| Formula | Theory | Remark | Result |
|---|---|---|---|
| Pm-3m RbCaF3(100) on F-43m InP(100) | ML-r2SCAN+rVV10 with HSE06 band edges | - | VBO (RbCaF3 − InP) -4.64 eV |
| M-GdNbO4(110) on an orthorhombic magnesium heptaboride (011) substrate | ML-r2SCAN+rVV10 with HSE06 band edges | 4f levels left out | VBO (GdNbO4 − MgB7) -3.00 eV |
| rhombohedral aluminum fluoride (01-12) on a tetragonal InGaAs2(100) [zincblende (110)] substrate | ML-r2SCAN+rVV10 with HSE06 band edges | - | VBO (AlF3 − InGaAs2) -7.05 eV |
| hexagonal potassium arsenide (0001) on a polar orthorhombic zirconia(100) substrate | ML-r2SCAN+rVV10 with HSE06 band edges | - | VBO (K3As − ZrO2) 4.51 eV |
| F-43m InP(110) on Ibam SiS2(010) | ML-r2SCAN+rVV10 with HSE06 band edges | - | VBO (InP − SiS2) 1.56 eV |
| tetragonal BaAu2O4(110) on a cubic potassium chloride (100) substrate | ML-r2SCAN+rVV10 with HSE06 band edges | - | VBO (BaAu2O4 − KCl) 1.72 eV |
| monoclinic tantalum oxynitride (100) on a cubic zinc sulfide (110) substrate, lattice match 2 | ML-r2SCAN+rVV10 with HSE06 band edges | - | VBO (TaON − ZnS) -1.19 eV |
| cubic potassium chloride (100) on a rhombohedral Sb2TeSe2(0001) substrate | ML-r2SCAN+rVV10 with HSE06 band edges | - | VBO (KCl − Sb2TeSe2) -2.29 eV |
| monoclinic hafnium triselenide (001) on a cubic germanium(111) substrate | ML-r2SCAN+rVV10 with HSE06 band edges | - | VBO (HfSe3 − Ge) -0.43 eV |
| hexagonal boron nitride (0001) on a trigonal SrMg2As2(0001) substrate, lattice match 2 | ML-r2SCAN+rVV10 with HSE06 band edges | - | VBO (BN − SrMg2As2) -3.17 eV |
| cubic cadmium selenide (110) on a hexagonal beryllium oxide (11-20) substrate | ML-r2SCAN+rVV10 with HSE06 band edges | - | VBO (CdSe − BeO) 2.56 eV |
| R-3m Sr2NI(10-11) on P4/nmm LaOCl(001) | ML-r2SCAN+rVV10 with HSE06 band edges | - | VBO (Sr2NI − LaOCl) 3.67 eV |